Predictions of a model fitted to DFT for possibly hypothetical materials (not first-principles results).

When tricalcium tungstate (C2/m) is calculated with ML-hybrid DFT (HSE06) (remark: without LO-TO splitting), the highest Γ-point phonon frequency is 834 cm⁻¹.
We ran ML-r2SCAN with HSE06 band edges on the Ta2Ni/Ge(110) contact (remark: this method failed a lab check) and found that its n-type SBH is 0.56 eV.